However they are worded, all statements below give machine-learned estimates of the named method's results, not calculations or measurements. Some random noise has been added.

ML-HSE trap binding energy (last interstitial only, all species neutral, positive if trapped) for the B2V complex in diamond cubic Si (Fd-3m) after capturing the titanium interstitial: 3.7 eV.
Going by ML-r²SCAN, the relaxed film-substrate work of separation for a layer of silver (111) on a substrate of rutile-type osmium dioxide (101) with fluorine impurities at 1.0e15 cm⁻² sandwiched between them (remark: not checked against measurements) should be 1.7 J m⁻².
With exchange and correlation described by ML-r²SCAN, the interfacial dopant segregation energy for the Al2Si2O7/germanium (001) heterointerface hosting interstitial oxygen (remark: an idealized interface; a learned potential made the glass) is -0.9 eV.
ML-r²SCAN dopant segregation energy (positive if the dopant prefers the semiconductor interior to every interface site) for one aluminum atom in an interstitial position sitting between the ZrNi2Si2 film and the silicon (001) surface (remark: an idealized interface): -1.3 eV.
For reference, the ML-HSE total cluster binding energy for the P2ZnV cluster in diamond cubic Si (Fd-3m) (remark: all defects neutral) is 5.5 eV.
We report the ML-r²SCAN segregation energy (best interface site versus semiconductor bulk, negative values favour pile-up) for substitutional boron on the Ge site in the interfacial region of WNi4/germanium (111) (remark: an idealized interface) as about -0.8 eV.
Property: binding energy (positive if they attract) (between neutral defects); system: a defect pair of an interstitial Cu atom and an interstitial Cr atom in CuAu-I ordered In0.5Ga0.5As (ordered alloy structure); ML-HSE value: about 0.7 eV.
If ML-HSE is used for Te_{Si}-Ta_{i} in Si, the resulting E_b (positive means attraction) for neutral pair from neutral constituents is about 0.5 eV.
For reference, the ML-HSE binding energy Eb for neutral pair from neutral constituents (energy released on pairing) for the Ru-Br pair (Ru(i)–Br(Ge)) in α-Ge is about 2.03 eV.
For rock salt-type magnesium oxide (001) coated with nickel (001), with boron at 0.85 monolayer coverage at the boundary (remark: not checked against measurements), the ML-r²SCAN relaxed adhesion energy (work per area to split the interface, minimized over which surface keeps the impurity) is 1.2 J m⁻².
Our ML-HSE estimate of the E<sub>bind</sub> for neutral defects (positive if bound) for the W interstitial adjacent to N replacing Si (W<sub>i</sub>–N<sub>Si</sub>) in zinc-blende Si<sub>0.5</sub>Ge<sub>0.5</sub> (ordered alloy structure) is 2.3 eV.
With ML-r2SCAN+rVV10, the relaxed interfacial work of separation for an interface holding 12.6 atoms of carbon per square nanometre between tantalum (110) and alumina (11-20) (corundum type) (remark: this method failed a lab check: a work of adhesion's change between two substrates) is 1.7 J m⁻².
The ML-r²SCAN data give the minimum segregation energy (interface minus semiconductor interior, at the most favourable site) for a single zirconium interstitial at the buried interface of dinickel germanide-covered silicon (110) (remark: an idealized interface) as -2.3 eV.
